Surrogate-model predictions

Formula	Theory	Remark	Schottky barrier to the conduction band [eV]
IrO$_2$ (110) contact to single-layer BiOBr	ML-r2SCAN+rVV10 with HSE06 band edges	this method failed a lab check	0.07
Co (10$\bar{1}$0) contact to single-layer SnSe	ML-r2SCAN+rVV10 with HSE06 band edges	this method failed a lab check	0.52
monolayer PbI2 on Zn(0001)	ML-r2SCAN+rVV10 with HSE06 band edges	this method failed a lab check	-0.02
1T-TaS$_2$ contact to single-layer α-In$_2$Se$_3$ (tetrahedral In down)	ML-r2SCAN+rVV10 with HSE06 band edges	this method failed a lab check	1.10
Mo (110) contact to single-layer WSe$_2$	ML-r2SCAN+rVV10 with HSE06 band edges	this method failed a lab check	0.74
TaN (100) contact to single-layer arsenene	ML-r2SCAN+rVV10 with HSE06 band edges	this method failed a lab check	0.57
Pd (111) contact to single-layer PdSe$_2$	ML-r2SCAN+rVV10 with HSE06 band edges	this method failed a lab check	1.03
Ag (111) contact to single-layer Bi$_2$Te$_3$	ML-r2SCAN+rVV10 with HSE06 band edges	this method failed a lab check	-0.83
monolayer PtTe2 on VS2	ML-r2SCAN+rVV10 with HSE06 band edges	this method failed a lab check	0.91
Ti$_2$CCl$_2$ contact to single-layer ZrS$_3$	ML-r2SCAN+rVV10 with HSE06 band edges	this method failed a lab check	0.23
graphite contact to single-layer SnSe$_2$	ML-r2SCAN+rVV10 with HSE06 band edges	this method failed a lab check	0.19
Au (111) contact to single-layer PdS$_2$	ML-r2SCAN+rVV10 with HSE06 band edges	this method failed a lab check	0.59